Output of a DFT surrogate for materials that may not exist (not simulated directly)

TaCrPdO6 [P42nm, tetragonal] was studied in ML-HSE06 hybrid DFT, where its estimated band gap equals 2.11 eV.
Ti2GaN(0001) grown on Ag2ZnSiS4(010), fit 2 was studied in ML-r2SCAN+rVV10 (remark: this method failed a lab check), where its work of separation equals 2.65 J/m².
RhMoTe4 [Pmn21, orthorhombic] was studied in ML-r2SCAN+rVV10, where its estimated band gap equals 0.00 eV.
Within ML-r2SCAN meta-GGA, a RuZr electrode on a-SiO2 (remark: a learned potential made the glass) is found to have a unrelaxed work of separation of 2.23 J/m².
ZnCN2 [I-42d, tetragonal] was studied in ML-r2SCAN meta-GGA, where its electronic permittivity by r2SCAN equals 3.48.
Within ML-r2SCAN+rVV10, YbO2H2Cl [Pnma, orthorhombic] is found to have a hole mass of 2.51 m_e.
amorphous Si69P25W6 oxide was studied in ML-r2SCAN with HSE06's shift (remark: a learned potential made the glass; this method failed a lab check), where its estimated Tauc gap equals 5.15 eV.
Fm-3m Fe3Al(110) on F-43m ZnS(110) was studied in ML-r2SCAN+rVV10 with HSE06 band edges (remark: this method failed a lab check), where its electron barrier equals 0.93 eV.
Within ML-r2SCAN+rVV10, Be2CaAs2(112) [I4/mcm, tetragonal] is found to have a surface energy of 0.70 J/m2.
Within ML-r2SCAN meta-GGA, CoZr6Si2 [P-62m, hexagonal] is found to have a plasma frequency of 3.15 eV.
single-layer InSe in contact with NiSi2(111) was studied in ML-r2SCAN+rVV10 with HSE06 band edges (remark: this method failed a lab check), where its electron barrier equals 0.48 eV.
Within ML-r2SCAN+rVV10, Al2CaP2 [R-3m, rhombohedral] is found to have a hole mass of 0.271 m_e.
Within ML-r2SCAN meta-GGA, Li3O [R-3, rhombohedral] is found to have a shear modulus of 15.4 GPa.
NiCoTi2(001) [Amm2, orthorhombic] was studied in ML-r2SCAN meta-GGA, where its work function equals 3.86 eV.
Within ML-r2SCAN with HSE06 band edges, a Mo-on-Y antisite in Mo3Y2O12 [Pba2, orthorhombic] (remark: further charges may be stable) is found to have a transition level above valence band (+1/0) of 3.18 eV.
Fe2SBr2 [P4/mnc] was studied in ML-r2SCAN+rVV10, where its hole mass equals 5.1 m_e.
Sc2SbTe [R-3m, rhombohedral] was studied in ML-r2SCAN meta-GGA, where its bulk modulus equals 68 GPa.
InRhY2 [Cc, monoclinic] was studied in ML-r2SCAN meta-GGA, where its shear modulus equals 23.8 GPa.
Within ML-r2SCAN+rVV10, amorphous Mo41In27Si17Sb15 oxide (remark: a learned potential made the glass) is found to have a Young's modulus of 60 GPa.
amorphous Si88Co12 at 2.610 g/cm³ was studied in ML-r2SCAN+rVV10 (remark: a learned potential made the glass), where its Young's modulus equals 139 GPa.
Within ML-r2SCAN+rVV10, Mg2Tl2S5 [P-3m1, trigonal] is found to have an energy of formation of -0.84 eV/atom.
Within ML-r2SCAN meta-GGA, amorphous Fe75B17Ti8 (remark: a learned potential made the glass) is found to have a formation energy of 0.01 eV/atom.
Cmcm Pd3Te2(010) on F-43m AlP(110), fit 2 was studied in ML-r2SCAN+rVV10 (remark: this method failed a lab check), where its work of separation equals 1.37 J/m².
Within ML-r2SCAN+rVV10, Nb5Te4(100) grown on SnS2(0001) (remark: this method failed a lab check) is found to have a work of separation of 0.21 J/m².